Provenance: each value below was estimated by a machine-learned model emulating the named method, and none was calculated or measured. Some random noise has been added.

For the defect-pair binding energy (all species neutral, positive for attraction) of a defect pair in HfO2 (P21/c) with Zr occupying one Hf site next to substitutional F on the O site, surrogate HSE06 yields 0.89 eV.
The table lists the surrogate HSE06 pair binding strength (energy by which the neutral pair lies below its separate neutral constituents) for the nearest-neighbour pair of a single S interstitial and an interstitial Au atom in ZrSiO4 (I41/amd) as 1.3 eV.
In the surrogate HSE06 description of substitutional Sb in the first coordination shell of the Al_Ge substitutional defect in germanium, the neutral-pair binding energy is 1.20 eV.
For Au(111) on Nb-ended NbB2(0001) (aluminium diboride structure) with 1.00 ML of F where the two meet (remark: not checked against measurements), the relaxed interfacial work of separation at the surrogate r2SCAN level of theory is 0.2 J/m².
The binding energy (separated minus paired, all defects neutral) that surrogate HSE06 assigns to an extra O atom between lattice sites taken up by the Be vacancy in BeO is 4.5 eV.
If you need the relaxed work of separation (impurity left on the energetically preferred surface) for Ir(111) on Sr-ended SrHfO3(010) (orthorhombic perovskite structure) with 0.13 ML of C trapped beneath the film (remark: not checked against measurements), surrogate r2SCAN gives about 0.85 J/m2.
For the binding energy (neutral pair relative to its separate neutral parts, positive if bound) of a single Se atom replacing Ge and Zn substituting for Ge in adjacent positions in the germanium lattice, surrogate HSE06 yields about 2.2 eV.
